At the ML-r²SCAN level, VB in contact with ZnO (000-1) shows an interface energy of 0.01 J/m².
At the ML-r²SCAN level, IrO<sub>2</sub> in contact with AlGaSb<sub>2</sub> (001) shows an interface energy of -4.49 J/m².
According to ML-r²SCAN, NbIr on AlGaAs2(110) has an interface energy of 0.95 J/m².
At the ML-r²SCAN level, ZrSi in contact with ZnO (10-10) shows an interface energy of -0.88 J/m².
According to ML-r²SCAN, PtSn in contact with ZnO (10-10) has an interface energy of 1.25 J/m².
According to ML-r²SCAN, WC in contact with CdTe (001) has an interface energy of 2.64 J/m².
At the ML-r²SCAN level, PdPb<sub>2</sub> in contact with ZnO (0001) shows an interface energy of 1.01 J/m².
According to ML-r²SCAN, ScGa<sub>2</sub> in contact with α-Ga<sub>2</sub>O<sub>3</sub> (0001) has an interface energy of -1.66 J/m².
At the ML-r²SCAN level, Y<sub>3</sub>Si<sub>5</sub> in contact with CdTe (001) shows an interface energy of -0.09 J/m².
According to ML-r²SCAN, CoSn2 on InP(001) has an interface energy of 0.64 J/m².
At the ML-r²SCAN level, NbC in contact with Ga<sub>2</sub>AsP (110) shows an interface energy of 0.74 J/m².
According to ML-r²SCAN, Ir in contact with AlGaAs<sub>2</sub> (001) has an interface energy of 0.85 J/m².
According to ML-r²SCAN, NiGa in contact with BeTe (110) has an interface energy of 1.08 J/m².
At the ML-r²SCAN level, IrTe<sub>2</sub> in contact with diamond (110) shows an interface energy of 4.30 J/m².
At the ML-r²SCAN level, BaSi in contact with β-Ga<sub>2</sub>O<sub>3</sub> (001) shows an interface energy of -2.28 J/m².
According to ML-r²SCAN, PtSi on 4H-SiC(0001) has an interface energy of 1.35 J/m².
At the ML-r²SCAN level, Rh2P on β-Ga2O3(100) shows an interface energy of 1.77 J/m².
At the ML-r²SCAN level, Ta<sub>3</sub>B<sub>4</sub> in contact with ZnTe (001) shows an interface energy of 1.80 J/m².
According to ML-r²SCAN, Tm in contact with ZnO (000-1) has an interface energy of -7.10 J/m².
At the ML-r²SCAN level, RuO<sub>2</sub> in contact with ZnO (0001) shows an interface energy of 1.26 J/m².
At the ML-r²SCAN level, Ta<sub>5</sub>B<sub>6</sub> in contact with Si (100), with segregated S shows an interface energy of 1.55 J/m².
According to ML-r²SCAN, Ni<sub>2</sub>Ga<sub>3</sub> in contact with Si (100) has an interface energy of 0.96 J/m².
According to ML-r²SCAN, NbIr in contact with 4H-SiC (000-1) has an interface energy of 1.21 J/m².
At the ML-r²SCAN level, Zr<sub>2</sub>Pd in contact with AlGaAs<sub>2</sub> (001) shows an interface energy of -0.14 J/m².
According to ML-r²SCAN, Hf<sub>2</sub>Ni in contact with InGaP<sub>2</sub> (001) has an interface energy of -0.58 J/m².
According to ML-r²SCAN, CoSi in contact with 4H-SiC (000-1) has an interface energy of 2.13 J/m².
According to ML-r²SCAN, Zn in contact with β-Ga<sub>2</sub>O<sub>3</sub> (100) has an interface energy of 0.92 J/m².
At the ML-r²SCAN level, HfH2 on AlGaN2(0001) shows an interface energy of 0.65 J/m².
According to ML-r²SCAN, TaCr2 on AlGaN2(10-10) has an interface energy of 1.61 J/m².
At the ML-r²SCAN level, ScNi<sub>2</sub> in contact with CdSe (0001) shows an interface energy of -0.29 J/m².
At the ML-r²SCAN level, Ti<sub>2</sub>Pd<sub>3</sub> in contact with ZnO (0001) shows an interface energy of -1.76 J/m².